These calculated values have been blurred a little, so none is exact

{"compound": "hexagonal La2O3", "space_group": "P-3m1", "system": "germanium at a lanthanum site paired with interstitial oxygen", "method": "approximate HSE06", "remark": "the host may rearrange around Ge_La–O_i(-3); some electrons of Ge_La–O_i(-5) may be the host's own; the host may rearrange around Ge_La–O_i(-5)", "transition level above valence band (-3/-5) [eV]": 4.61}
{"compound": "α-quartz SiO2", "system": "substitutional boron on the silicon sublattice beside boron replacing a silicon atom", "method": "approximate HSE06", "binding energy when E_F lies at the conduction band's bottom [eV]": -1.35}
{"compound": "anatase TiO2", "space_group": "I41/amd", "system": "complex of a single Y atom replacing Ti and a single N atom replacing O at nearest-neighbour separation", "method": "approximate HSE06", "fixed-charge binding energy for N_O(-1) + Y_Ti(-1) → N_O–Y_Ti(-2) [eV]": -0.51}
{"compound": "alpha-Al2O3", "system": "F at an O site paired with Ga in place of one Al atom", "method": "approximate HSE06", "neutral complex dissociation energy [eV]": 1.13}
{"compound": "o-HfO2", "space_group": "Pca21", "system": "Al_Hf substitutional defect directly beside one Y atom in place of a host Hf atom", "method": "approximate HSE06", "remark": "the host may rearrange around Al_Hf–Y_Hf(+2); the host may rearrange around Al_Hf(+1); the host may rearrange around Y_Hf(+1)", "binding energy of the pair in charge state +2 [eV]": 1.55}
{"compound": "crystalline InGaZnO4, with Ga and Zn ordered in rows", "system": "first-neighbour pair formed by Al occupying one Zn site and one F atom in place of a host O atom", "method": "approximate HSE06", "binding energy when E_F lies at the conduction band's bottom [eV]": -0.73}
{"compound": "B3 AlAs", "system": "complex of the H_i defect and H at an interstitial site at nearest-neighbour separation", "method": "approximate HSE06", "complex binding energy for total charge 0 [eV]": 2.38}
{"compound": "2H-MoS2", "space_group": "P63/mmc", "system": "nearest-neighbour pair of the Mo monovacancy and Cl occupying one S site", "method": "approximate HSE06", "energy gain upon Cl_S(0) + v_Mo(-2) → Cl_S–v_Mo(-2) [eV]": 2.09}
{"compound": "wurtzite AlN", "system": "Ga on Al's site next to Si on Al's site", "method": "approximate HSE06", "depth of the +1/-1 level below the CBM [eV]": 0.22}
{"compound": "wurtzite GaN", "system": "1NN complex of a single C atom replacing N with a vacant Ga site", "method": "approximate HSE06", "remark": "C_N–v_Ga can rearrange into a lower defect", "binding energy at E_F = the conduction band's bottom [eV]": -0.89}
{"compound": "monoclinic ZrO2", "space_group": "P21/c", "system": "Si on Zr's site next to interstitial F", "method": "approximate HSE06", "remark": "the host may rearrange around Si_Zr–F_i(0); Si_Zr–F_i can rearrange into a lower defect; the host may rearrange around F_i(0); F_i can rearrange into a lower defect", "binding energy for Si_Zr(0) + F_i(0) → Si_Zr–F_i(0) [eV]": 0.95}
{"compound": "Y3Al5O12 (YAG)", "space_group": "Ia-3d", "system": "interstitial vanadium diffusion, garnet, charge state +4, unpaired electrons: 1", "method": "approximate HSE06", "remark": "In r2SCAN a form with the displaced host atom further from the guest, or the host further rearranged, lies up to 0.2 eV below the lowest compact form", "migration barrier in all three dimensions [eV]": 1.25}
{"compound": "SrTiO3", "space_group": "I4/mcm", "system": "interstitial Ge carrying total charge +4, tetragonal", "method": "approximate r2SCAN", "migration barrier (in all three dimensions) [eV]": 1.01}
{"compound": "germanium", "system": "V_Ge-V_Ge pair", "method": "approximate HSE06", "complex binding energy for total charge -2 [eV]": 1.74}
{"compound": "zinc-blende SiGe", "system": "nearest-neighbor pair of a V_Si vacancy and an antimony atom occupying a silicon site, an ordered alloy", "method": "approximate HSE06", "remark": "Sb_Si–v_Si(0) can rearrange into a lower defect; Sb_Si–v_Si can rearrange into a lower defect", "neutral-state association energy [eV]": 0.92}
{"compound": "W", "space_group": "Im-3m", "system": "vacancy-mediated Au diffusion, bcc, on W's site, paired with a vacancy of W", "method": "approximate r2SCAN", "hopping barrier for long-range diffusion (in all three dimensions) [eV]": 1.51}